Neural-network predictions for known or invented materials (not first-principles results).

With ML-G0W0 with spin-orbit coupling, we obtain for InScAg2Te4 (P2/m) a predicted energy gap of 0.23 eV.
With ML-r2SCAN with HSE06 band edges, we obtain for interstitial O (O_i) in SnCoPa2BaO9 (R3m) (remark: further charges may be stable) a (+/0) thermodynamic transition level above the valence band edge of 0.86 eV.
Calculations on the monolayer HfSe2/Pd (111) interface with ML-r2SCAN+rVV10 with HSE06 band edges (remark: this method failed a lab check) yield an electron barrier height of 0.40 eV.
With ML-r2SCAN with HSE06 band edges, we obtain for Zn on Sn's site in Ag2ZnSnS4 (I-4) (in the growth that favours it most) (remark: further charges may be stable) an E_form (EF at midgap) of 1.43 eV.
Calculations on V in dilute solid solution in silver (Ag) (P6_3/mmc) with ML-r2SCAN yield a solution energy referenced to the solute's elemental chemical potential of 1.08 eV.
Calculations on the (111) surface plane of fcc palladium with ML-RPBE yield an adsorption energy of atomic hydrogen at the GGA-RPBE level of -0.43 eV.
Calculations on the BaF2 (110)/Ni (111) interface with ML-r2SCAN+rVV10 with HSE06 band edges yield an electron barrier height of 3.72 eV.
Calculations on Na4In2Te2S9 (P21/c) with ML-r2SCAN yield a hole effective mass of 1.72 m_0.
With ML-r2SCAN, we obtain for Cu with Tl in solid solution (700 K) a free energy of grain boundary segregation of -0.73 eV.
With ML-r2SCAN, we obtain for HgLi2Sr6H9Cl7 (P-3m1) a shear modulus G of 17.0 GPa.
Calculations on the (001) surface plane of germanium disulfide (GeS2) (I4/m) with ML-r2SCAN yield an ionisation energy of 6.48 eV.
With ML-HSE06, we obtain for As on Si's site in Zn2GeSiP4 (I-4) (remark: further charges may be stable) an acceptor ionization energy (0/-) of 1.84 eV.
With ML-r2SCAN, we obtain for Pt3Fe26 (R-3m) an E_form of -0.08 eV per atom.
With ML-r2SCAN+rVV10, we obtain for amorphous Hf31Co25La24Ti20 oxide (remark: a learned potential made the glass) an E_form of -3.30 eV per atom.
Calculations on AlGaCuRu (Pmmm) with ML-r2SCAN yield an E_form of -0.38 eV per atom.
With ML-r2SCAN+rVV10, we obtain for Sr5RaTe6 (P4/n) (absolute temperature 300 K) a κ_lat without phonon-isotope scattering of 4.5 W/mK.
Calculations on a-GeSbSe (atomic ratio Ge:Sb:Se = 12:12:76) with ML-r2SCAN+D3 (remark: a learned potential made the glass) yield an E_form of -0.09 eV per atom.
With ML-HSE06, we obtain for a Cr atom occupying a Mg lattice site (Cr_Mg) in Al2MgSiN4 (I-42m) (remark: further charges may be stable) a (+/0) thermodynamic transition level above the valence band edge of 2.72 eV.
Calculations on the (10-11) surface of Ca5N3H (P63/mcm) (from the bulk band edges) with ML-HSE06 yield an ionisation energy of 2.79 eV.
With ML-r2SCAN+rVV10, we obtain for hexagonal NbSe2 (0001)/orthorhombic CaZrO3 (100) (remark: this method failed a lab check) a work of separation W_sep of 0.41 J m⁻².
Calculations on Pd2Mg3Ca (P6/mmm) with ML-r2SCAN yield an E_form of -0.52 eV per atom.
With ML-r2SCAN+D4, we obtain for CoSm2S (Immm) (remark: 4f levels left out) a predicted energy gap of 0.00 eV.
With ML-r2SCAN+rVV10, we obtain for the neutral N vacancy (V_N) in Au4GaAlN6 (P2_1/c) (N-rich limit) a defect formation enthalpy ΔHf of 0.79 eV.
With ML-r2SCAN+rVV10, we obtain for MgGe8Te2 (P-3m1) a predicted energy gap of 0.00 eV.